Estimated by a model fitted to DFT

formula  symmetry  case  functional  remark  result
4H-silicon carbide  No. 186  Ge$_\text{Si}$-Mn$_\text{i}$  surrogate HSE  shallow levels aren't counted  acceptor ionization energy (1-/0) 3.14 eV
m-zirconium dioxide  -  Ba$_\text{Zr}$-N$_\text{O}$  ML-estimated HSE  shallow levels aren't counted  trap level E$_t$ − E$_v$ (2+/3+) 1.51 eV
monoclinic hafnia  No. 14  V$_\text{O}$-N$_\text{i}$  ML-predicted HSE  shallow levels aren't counted  trap level E$_t$ − E$_v$ (1-/1+) 3.05 eV
magnesia  -  Cl$_\text{O}$-Cr$_\text{i}$  surrogate HSE  shallow levels aren't counted  trap level E$_t$ − E$_v$ (3+/4+) 1.33 eV
2H-tungsten disulphide  No. 194  Ti$_\text{W}$-Ti$_\text{W}$  ML-predicted HSE  shallow levels aren't counted  trap level E$_t$ − E$_v$ (2-/1-) 0.56 eV
hafnon (hafnium orthosilicate)  -  Ge$_\text{Si}$-N$_\text{i}$  ML-predicted HSE  shallow levels aren't counted  acceptor ionization energy (1-/0) 3.13 eV
α-aluminum oxide  No. 167  V$_\text{O}$-Co$_\text{i}$  ML-estimated HSE  shallow levels aren't counted  trap level E$_t$ − E$_v$ (2+/3+) 2.53 eV
α-quartz germania  -  S$_\text{O}$-S$_\text{O}$  estimated HSE  shallow levels aren't counted  trap level E$_t$ − E$_v$ (1+/2+) 2.11 eV
monoclinic gallium(III) oxide  -  P$_\text{O}$-Si$_\text{Ga}$  ML-predicted HSE  shallow levels aren't counted  trap level E$_t$ − E$_v$ (2+/4+) 1.48 eV
diamond (carbon)  -  Li$_\text{i}$-N$_\text{i}$  ML-predicted HSE  shallow levels aren't counted  trap level E$_t$ − E$_v$ (0/1+) 1.46 eV
wurtzite beryllia  No. 186  V$_\text{Be}$-Cl$_\text{i}$  ML-estimated HSE  shallow levels aren't counted  trap level E$_t$ − E$_v$ (1+/2+) 0.31 eV
zinc-blende SiGe  No. 216  La$_\text{Ge}$-P$_\text{Ge}$, ordered alloy structure  estimated HSE  shallow levels aren't counted  trap level E$_t$ − E$_v$ (1+/2+) 0.17 eV